Estimated by a model fitted to DFT

Task: estimate the ML-HSE06 result for a complex of B replacing a Si atom and a Na atom occupying a Si site in β-Si3N4 [P63/m].
Answer: binding energy (Fermi level at mid-gap) -0.59 eV

Task: estimate the ML-HSE06 result for Be on Si's site next to Bi on Ge's site in SiGe, ordered as zinc blende (the real alloy is random).
Answer: neutral binding energy 2.09 eV

Task: estimate the surrogate HSE06 result for one Y atom in place of a host Hf atom paired with N occupying one O site at nearest-neighbour distance in Hf0.5Zr0.5O2 in hafnia's polar orthorhombic form, with Hf and Zr in alternate (001) planes.
Answer: binding energy for E_F pinned at the conduction band's bottom -0.38 eV

Q: What does ML-predicted HSE06 give for the Sr_B-Li_i pair in BN [F-43m]?
A: The binding energy at E_F = mid-gap is 1.73 eV.

Q: What does ML-estimated HSE06 give for the Ga_In-P_O complex in InGaZnO4 [P2/m] (an ordered alloy)?
A: The binding energy (attraction positive) for Ga_In(0) + P_O(+1) → Ga_In–P_O(+1) is 0.57 eV.

Task: estimate the surrogate HSE06 result for P on N's site next to Zn on Al's site in wurtzite AlN [P63mc].
Answer: pair binding energy for a Fermi level at mid-gap 0.23 eV

Q: What does ML-HSE06 give for the 1NN complex of Sc occupying one C site with Sn on the C sublattice in 4H-SiC [P63mc]?
A: The binding energy of the pair in charge state +2 is 1.1 eV.

Q: What does estimated HSE06 give for the Ge_O-Ni_Ge complex in rutile GeO2?
A: The binding energy (Fermi level at the valence band's top) is 2.86 eV.

Task: estimate the ML-predicted HSE06 result for the Mg_Sn-N_i complex in rutile SnO2 [P42/mnm].
Answer: binding energy (positive if they attract) (between neutral defects) 4.01 eV

Q: What does ML-estimated HSE06 give for P at a site normally held by Si paired with a single Sc atom replacing Si at nearest-neighbour distance in Si2N2O [Cmc21]?
A: The reaction energy gain for P_Si(+1) + Sc_Si(-1) → P_Si–Sc_Si(0) is 1.14 eV.

Task: estimate the surrogate HSE06 result for a F_Te substitution next to interstitial Fe in sphalerite ZnTe.
Answer: binding energy in the neutral charge state 0.62 eV

Q: What does ML-HSE06 give for the Li_Hf-Li_Hf complex in HfO2 [Pca21]?
A: The binding energy (positive if they attract) (between neutral defects) is 1.64 eV.

Task: estimate the estimated HSE06 result for In on Ga's site next to Si on O's site in β-Ga2O3.
Answer: binding energy (positive if they attract) (In_Ga(0) + Si_O(+4) → In_Ga–Si_O(+4)) -0.02 eV

Q: What does ML-estimated HSE06 give for C on As's site next to K on Ga's site in zinc-blende GaAs?
A: The binding energy of the pair in charge state -1 is 0.61 eV.

Q: What does ML-HSE06 give for the nearest-neighbour configuration of Ga occupying one Al site and Nb on the Al sublattice in zinc-blende AlAs [F-43m]?
A: The binding energy (positive if they attract) (Ga_Al(0) + Nb_Al(+2) → Ga_Al–Nb_Al(+2)) is 0.02 eV.

Task: estimate the estimated HSE06 result for the Mn_Ga-V_P pair in zinc-blende GaP.
Answer: binding energy (positive if they attract) (Mn_Ga(0) + v_P(+2) → Mn_Ga–v_P(+2)) 1.08 eV